Approximate values: calculated results with some random noise added.

The predicted (1-/2-) charge transition level above the VBM for a carbon–iron defect pair (C_{O}–Fe_{Ga}) in beta-gallium(III) oxide, using approximate r2SCAN, is 3.82 eV.
In this work, the acceptor ionization energy (0/1-) for N on O's site next to Ti on Hf's site in HfSiO4 (I41/amd) at the approximate HSE06 level is 2.49 eV.
Question: For an yttrium substitutional on hafnium in ferroelectric orthorhombic hafnia (remark: the host may rearrange around Y_Hf(+1)), what is the (1+/0) charge transition level above the VBM in approximate HSE06? Answer: 0.70 eV.
Modelling substitutional silver in Si (silicon) with approximate HSE06, one finds that the acceptor ionization energy (0/1-) is 0.36 eV.
The acceptor ionization energy (0/1-) that approximate PBE0 assigns to Al on B's site next to a vacancy of N in h-BN (P63/mmc) (remark: Al_B–v_N(-1) has rearranged away from the named sites) is about 4.20 eV.
Applied to a tin–vacancy defect pair (Sn_{In}–Va_{In}) in InGaZnO4 (IGZO) (P2/m, compositionally ordered alloy), approximate r2SCAN gives the (1-/2-) charge transition level above the VBM as 0.39 eV.
Approximate PBE0 | interstitial O in α-Al2O3 (R-3c) | (0/2-) charge transition level above the VBM | about 4.98 eV
When a lithium substitutional on gallium in monoclinic gallium(III) oxide is treated with approximate r2SCAN, the (1-/2-) charge transition level above the VBM is about 0.84 eV.
For an aluminum–carbon defect pair (Al_{Ga}–C_{N}) in GaN (gallium(III) nitride), the approximate r2SCAN (3+/0) charge transition level above the VBM is about 0.35 eV.
The approximate r2SCAN (3+/1+) charge transition level above the VBM for a germanium–vacancy defect pair (Ge_{Y}–Va_{O}) in C-type yttria is 1.85 eV.
For reference, the approximate HSE06 (1-/2-) charge transition level above the VBM for Zr on Y's site next to interstitial O in cubic Y2O3 (Ia-3) is 5.97 eV.
The approximate r2SCAN prediction for the (1+/0) charge transition level above the VBM of a cadmium–silicon defect pair (Cd_{Ga}–Si_{Ga}) in GaN (gallium(III) nitride) is -0.42 eV.
What does approximate PBE0 give for the (2+/0) charge transition level above the VBM of a germanium–germanium defect pair (Ge_{La}–Ge_{La}) in A-lanthana? about 3.5 eV.
For the acceptor ionization energy (0/1-) for a boron substitutional on carbon paired with a vanadium substitutional on silicon in 4H-silicon carbide, the approximate HSE06 value is about 2.42 eV.
Approximate HSE06 puts the (1+/1-) charge transition level above the VBM for Al on Si's site next to La on Zr's site in ZrSiO4 (I41/amd) (remark: the host may rearrange around Al_Si–La_Zr(+1)) at 0.41 eV.
The approximate r2SCAN value of the (2-/3-) charge transition level above the VBM for a magnesium–titanium defect pair (Mg_{Hf}–Ti_{Hf}) in HfO2 (hafnia) (Pca2_1) is about 3.6 eV.
With approximate HSE06, the (3+/2+) charge transition level above the VBM for an aluminum–carbon defect pair (Al_{C}–C_{i}) in C (carbon) (Fd-3m) (remark: Al_C–C_i(+3) has rearranged away from the named sites; Al_C–C_i(+3) may not be converged; Al_C–C_i(+2) has rearranged away from the named sites) is 0.84 eV.
